Predictions of a model fitted to DFT:

orthorhombic InS(101) with a cubic AlSb(110) overlayer; ML-r2SCAN+rVV10 with HSE06 band edges; valence band offset (film relative to the substrate) 0.88 eV
Tl3Ta4O12 [R-3m, No. 166]; ML-r²SCAN; estimated VBM–CBM gap 0.00 eV
InAlF6 [R-3, No. 148]; ML-HSE06; estimated VBM–CBM gap 7.69 eV
amorphous As56Te24Se20; ML-r2SCAN with HSE06's shift (remark: a learned potential made the glass; this method failed a lab check); estimated Tauc optical gap 0.91 eV
K12Al5Ge7H41 (100) surface [Pm, No. 6]; ML-r²SCAN; specific surface energy 0.19 J/m^2
amorphous Al79Y21 oxide; ML-HSE06 (remark: a learned potential made the glass); estimated gap with tail states 5.25 eV
α-Pt2Si(112) on a cubic CdSe(100) substrate; ML-r2SCAN+rVV10 with HSE06 band edges (remark: this method failed a lab check); Ec − EF at the interface 0.38 eV
SrBaIn2Si2N6 [P1, No. 1]; ML-HSE06; ion-clamped dielectric constant 5.06
CuNiMg2Cr8S16 [R3m]; ML-r²SCAN; electron effective mass m* 3.4 mₑ
a-Al2O3 with a FeSi3 overlayer; ML-r²SCAN (remark: a learned potential made the glass; this method failed a lab check); effective workfunction Φ_eff 4.14 eV
α-Pt2Si(112) on a rhombohedral GeSb2Te4(0001) substrate; ML-r2SCAN+rVV10 with HSE06 band edges (remark: this method failed a lab check); Ec − EF at the interface 0.02 eV
bilayer LuPS4; ML-r2SCAN+rVV10 (remark: this method failed a lab check); work of separation 0.228 J/m^2
amorphous Ga93Hf7 oxide; ML-r²SCAN (remark: a learned potential made the glass); dielectric constant κ (static) 11.8
Ti4AlN3 MAX phase (0001) surface; ML-r²SCAN; specific surface energy 2.42 J/m^2
orthorhombic CaZrO3(010) with an orthorhombic SiSe2(010) overlayer; ML-r2SCAN+rVV10 with HSE06 band edges; valence band offset (film relative to the substrate) 0.07 eV
Ca2SnGe2 [P4/mbm, No. 127], Ca vacancy (V(Ca)) diffusion, path: the easiest; ML-r2SCAN on a learned potential's paths; activation barrier for hopping 1.17 eV
amorphous Si-Mg-O-N (cation ratio Si:Mg = 86:14, N/(N+O) = 0.66); ML-r2SCAN+rVV10 (remark: a learned potential made the glass); gravimetric density 2.88 g cm⁻³
VErCuS3 [Cmcm], neutral V vacancy, V-rich; ML-r²SCAN; formation energy 1.76 eV
KTaO3–YLuO3 heterointerface on a (001) LSAT substrate; an ML model of a dielectric-dependent hybrid + SOC (remark: this method failed a lab check); conduction band offset (second layer relative to the first layer) 3.23 eV
RuGaGe2P4 [I-42m, No. 121], neutral missing Ru atom (V(Ru)), Ru-rich; ML-r²SCAN; formation energy 1.81 eV
Fe2Pd3 [I4/mmm, No. 139]; ML-PBEsol + SOC; intrinsic resistivity at 300 K 3.86 uOhm cm
PtSi3P2 [P1], Pt vacancy; ML-HSE06 (remark: further charges may be stable); (-1/0) level relative to the valence band maximum 0.66 eV
Ge4Te3Se [R-3m]; ML-r2SCAN+rVV10; incompressibility 37.6 GPa
FeTe [P63/mmc], Te and Fe on each other's sites, charge: 0; ML-r²SCAN; close anti-site pair energy 3.53 eV